- Mn₅Nb₁₈Fe₁₈Si₁₅Ni₃C₃ (space group P1): ML-r²SCAN estimated E_gap 0.00 eV
- ordered Ba₀.₇₅Sr₂.₂₅AuO₄F (space group P422): ML-r²SCAN estimated E_gap 2.32 eV
- La₃CuO₅ (space group P3m1): ML-r²SCAN estimated E_gap 2.52 eV
- MgLaAuIn (space group F-43m): ML-r²SCAN estimated E_gap 0.00 eV
- Li₇Pd₂Te₂ (space group Imm2): ML-r²SCAN estimated E_gap 0.00 eV
- Co₅Si₃ (space group Cmmm): ML-r²SCAN estimated E_gap 0.00 eV
- Sr₂YSc₄Sn₂Pd₄ (space group Pmmn): ML-r²SCAN estimated E_gap 0.00 eV
- Sr3Pd4Si2 (space group C2/m): ML-PBEsol estimated E_gap 0.00 eV
- CaSb₂Ni₉ (space group R3m): ML-r²SCAN estimated E_gap 0.00 eV
- MnRuAs₆ (space group C2/m): ML-r²SCAN estimated E_gap 0.00 eV
- MoPN₃ (space group R3m): ML-r²SCAN+rVV10 estimated E_gap 0.80 eV
- TlAlCl₄ (space group Pnma): ML-r²SCAN+rVV10 estimated E_gap 5.17 eV
- Ba3GeI2 (space group Immm): ML-r²SCAN+rVV10 estimated E_gap 0.04 eV
- Ti₁₂Nb₄Al₇Pt (space group P-3m1): ML-r²SCAN estimated E_gap 0.00 eV
- Y₂ZnS₄ (space group Pnma): ML-r²SCAN+rVV10 estimated E_gap 2.75 eV
- Ga3AlO (space group Ima2): ML-r²SCAN estimated E_gap 0.00 eV